Estimates, from a fitted model

Each compound, then its ML-estimated heat conductivity [W/mK]
AuNdO₃ [Pnma]: 3.07
CuFe₂S₄: 3.92
Eu2S3: 1.92
AgS₄V₂: 1.21
GaHo₃NiS₇: 1.38
Al₀.₃₉In₀.₆₁As: 5.9
BiCl₂Cs₃Cu₆O₅: 0.62
Ca₃GaSb₃: 1.48
Ba₀.₉Mg₀.₁CO₃: 1.96
ScAgTe2: 1.00
AgV₁.₅₆Sn₀.₄₄S₄: 1.05
As₁₃K₆PSiZn₁₆: 1.45
Si₀.₉₆Ga₀.₀₄: 30.8
GaNa₅S₄: 1.90
Bi₂Co₃Te₆: 1.46
Y2ZnSe4: 2.14
SrTe3: 2.01
S₃SeTl₂: 0.61
Br₃Cs₂Na: 0.56
Ga₂SiTe: 8.7
FeHfSb [F4̄3m]: 11.6
Rb3La2Br9: 0.59
SiZnZr: 22.3
InKNa₂P₂: 1.54
ErLuO₁₄Si₄TbY: 3.35
Y₀.₉₅La₀.₀₅O₁.₄H₀.₂: 2.71
Fe₅La₃O₁₂: 4.32
BiAs [R3m]: 5.0
BeBa4Se5: 1.31
Fe₂GeS₄: 2.12
BrS₂Ta: 2.61
Ga₅O₁₈Sc₂Y₅: 4.44